Rough figures, taken from calculations and perturbed at random

YF3, Pt in interstitial configuration with charge 0, orthorhombic by approximate r2SCAN => migration barrier (along [0 1 0]) 1.46 eV
Si3N4 [P63/m], interstitial Fe diffusion, β-phase, charge +1, unpaired electrons: 3 by approximate HSE06 => hopping barrier for long-range diffusion (along [0 0 1]) 0.12 eV
CdTe [F-43m], Pt migration by the interstitial mechanism, zinc-blende, charge 0 by approximate HSE06 => energy barrier for diffusion (excluding formation) (in all three dimensions) 0.41 eV
hexagonal La2O3, interstitial Sb atom in charge state -1 by approximate r2SCAN => migration enthalpy (within the (0 0 1) plane) 0.13 eV
YOF, Au in interstitial configuration with charge +1, rhombohedral by approximate HSE06 => migration barrier (within the (0 0 1) plane) 1.48 eV
bixbyite Y2O3, Hf_i, q = +4 by approximate r2SCAN (remark: r2SCAN's barrier changed by -0.49 eV from the smaller supercell to the larger, so it may not be converged in the cell's size; In r2SCAN a form with the displaced host atom further from the guest, or the host further rearranged, lies up to 0.4 eV below the lowest compact form) => migration barrier (in all three dimensions) 0.96 eV
TiO2 [P42/mnm], F migration by the interstitial mechanism, rutile, charge +1 by approximate r2SCAN (remark: At the highest saddle the closed shell isn't the lowest electronic state) => migration barrier (along [1 -1 0]) 2.25 eV
NiSi2, substitutional Pt on the Ni sublattice diffusing with a Ni vacancy, fluorite-type by approximate r2SCAN (remark: In r2SCAN the search met a form with two or more host atoms on other elements' sites, 3.0 eV under the path's top; The r2SCAN search in 96 sites also met a path whose top is at only about 2.9 eV) => migration enthalpy (in all three dimensions) 3.41 eV
InGaZnO4 [P2/m], Zr migration by the interstitial mechanism, ordered crystalline, charge +4 by approximate r2SCAN (remark: In r2SCAN a form with the displaced host atom further from the guest, or the host further rearranged, lies up to 0.9 eV below the lowest compact form) => diffusion barrier (along [0 1 0]) 1.5 eV
GeO2 [P3121], Pt_i in charge state +2, α-quartz by approximate r2SCAN => migration enthalpy (along [0 0 1]) 1.6 eV
zinc-blende GaAs, Ti interstitial in the +2 charge state, unpaired electrons: 2 by approximate r2SCAN => activation energy for migration (in all three dimensions) 1.46 eV
ZnSe [F-43m], Pd migration by the interstitial mechanism, zinc-blende, charge 0 by approximate r2SCAN (remark: The lowest form's or the saddle's largest moves, in the smaller cell and then in HSE06, add up to over 0.8 Å, so HSE06's value is less sure) => migration enthalpy (in all three dimensions) 0.6 eV
rock-salt MgO, C substituting O and migrating via a O vacancy carrying total charge 0, unpaired electrons: 2 by approximate r2SCAN (remark: If the spin changes on the way, to 0 unpaired electrons, the barrier in r2SCAN could be as low as 3.45 eV; If the spin changes on the way, to 0 unpaired electrons, the barrier in HSE06 could be as low as 3.22 eV) => activation energy for migration (in all three dimensions) 3.87 eV
Al2O3, Sb_int with charge +5, corundum by approximate HSE06 (remark: In r2SCAN a form with the displaced host atom further from the guest, or the host further rearranged, lies up to 0.7 eV below the lowest compact form) => migration barrier (in all three dimensions) 4.96 eV
SiO2 [P3221], interstitial Ga atom in charge state +3, α-quartz by approximate r2SCAN => migration enthalpy (along [0 0 1]) 0.36 eV
HfO2, -5 state of the Al_Hf-V_Hf pair, monoclinic by approximate r2SCAN (remark: The guest and the vacancy have formal charges of one sign, so they may repel, and be kept together only by the definition) => energy barrier for diffusion (excluding formation) (along [0 0 1]) 1.72 eV
LaAlO3 [R-3c], migration of interstitial Sb, rhombohedral, charge +3 by approximate r2SCAN => migration energy (in all three dimensions) 1.67 eV
Ga2O3, +4 state of the interstitial C atom, β-phase by approximate r2SCAN => energy barrier for diffusion (excluding formation) (along [0 1 0]) 1.4 eV
Si, 0 state of interstitial Ar atoms, diamond-cubic by approximate r2SCAN => long-range migration barrier (in all three dimensions) 0.89 eV
CoSi2, Sn(Co) diffusing via V(Co), fluorite-type by approximate r2SCAN (remark: In r2SCAN the search met a form with two or more host atoms on other elements' sites, 1.5 eV under the path's top) => migration barrier (in all three dimensions) 3.29 eV
SiGe, Hf on interstitial sites in the +1 charge state, ordered zinc-blende, unpaired electrons: 3 by approximate r2SCAN (remark: If the spin changes on the way, to 1 unpaired electrons, the barrier in r2SCAN could be as low as 1.88 eV; If the spin changes on the way, to 1 unpaired electrons, the barrier in HSE06 could be as low as 1.95 eV) => migration enthalpy (in all three dimensions) 2.14 eV
BeO [P63mc], migration of interstitial Ti, wurtzite, charge +4 by approximate r2SCAN (remark: In r2SCAN another form that isn't compact lies up to 0.1 eV below the one that the barrier counts from) => migration barrier (within the (0 0 1) plane) 2.36 eV
SnO2 [P42/mnm], Pt migration by the interstitial mechanism, rutile, charge +2 by approximate r2SCAN => migration barrier (along [0 0 1]) 1.49 eV
tetragonal SrTiO3, Cu atom at an interstitial site, q = +2, unpaired electrons: 1 by approximate HSE06 => migration energy (in all three dimensions) 1.63 eV